Eu<sub>3</sub>Cu<sub>2</sub>Ni<sub>2</sub>P<sub>4</sub> (P4/nmm) was studied in ML-r²SCAN, where its log-log slope of magnetic moment versus volume equals 0.11.
Within ML-r²SCAN, Zn<sub>6</sub>SiBMo<sub>6</sub> (Pmma) is found to have a bulk modulus B of 189 GPa.
LaScTi (P2<sub>1</sub>/m) was studied in ML-r²SCAN, where its r.m.s. Fermi speed equals 2.08 ×10⁵ m/s.
Within ML-r²SCAN, Sc<sub>3</sub>Mg<sub>3</sub>AgAu<sub>2</sub> (P-62m) is found to have a mean sound velocity v<sub>m</sub> of 2.27 km/s.